# Neural-network predictions for materials that may not exist (not calculations)

crystal  symmetry  functional  result
α-silicon nitride-type silicon nitride (0001)/palladium(111) interface  -  ML-r2SCAN+rVV10 with HSE06 band edges  n-type barrier height 4.4 eV
orthorhombic Fe4Mo4O11  Pbam, No. 55  ML-r2SCANh  predicted electronic band gap 1.0 eV